Machine-learning estimates, not calculations

* tetragonal Sr2TiO4(001) on top of tetragonal AlInAs2(001) [zincblende (100)]: ML-r2SCAN+rVV10 ideal work of separation 0.82 J/m²
* cubic Co2MnSi(111) on top of cubic SrMg(111): ML-r2SCAN+rVV10 ideal work of separation 2.73 J/m²
* hexagonal ZnO(11-20) on top of orthorhombic Ag2O3(010): ML-r2SCAN+rVV10 ideal work of separation 1.55 J/m²
* bcc Mo(100) on top of hexagonal Na3As(0001): ML-r2SCAN+rVV10 (remark: this method failed a lab check: work of separation) ideal work of separation 1.65 J/m²
* hexagonal K3As(10-10) on top of rhombohedral Ba3As2O8(0001): ML-r2SCAN+rVV10 ideal work of separation 0.82 J/m²
* orthorhombic TiGe2(111) on top of fcc Pb(111): ML-r2SCAN+rVV10 ideal work of separation 1.04 J/m²
* Cmcm CaTi2O4(010) on I4/mmm In(101): ML-r2SCAN+rVV10 ideal work of separation 1.37 J/m²
* hexagonal NbSe2(0001) on top of monoclinic CoGe(100): ML-r2SCAN+rVV10 ideal work of separation 1.06 J/m²
* trigonal BaMg2As2(0001) on top of rhombohedral MgTiO3(0001): ML-r2SCAN+rVV10 ideal work of separation 1.24 J/m²
* δ-MoN-type MoN(0001) with a Pt(111) overlayer: ML-r2SCAN+rVV10 (remark: this method has passed no lab check, and failed one on pairs that react) ideal work of separation 2.84 J/m²
* F-43m BN(100) on P-31m CaSb2O6(10-12): ML-r2SCAN+rVV10 ideal work of separation 2.85 J/m²
* hexagonal Pt2Ge(11-21) on top of α-BiNbO4(100): ML-r2SCAN+rVV10 (remark: this method failed a lab check: work of separation) ideal work of separation 1.13 J/m²
* cubic LaRh2(100) on top of trigonal MgO2H2(0001): ML-r2SCAN+rVV10 (remark: this method failed a lab check: work of separation) ideal work of separation 1.13 J/m²
* rock-salt ErAs(100) on top of cubic BaS(100): ML-r2SCAN+rVV10 (remark: this method failed a lab check: work of separation) ideal work of separation 0.51 J/m²
* Pbcn Mo2C(101) on P6/mmm NdGa2(0001): ML-r2SCAN+rVV10 ideal work of separation 3.46 J/m²
* cubic YIr2(111) on top of fcc Pt(111): ML-r2SCAN+rVV10 ideal work of separation 4.56 J/m²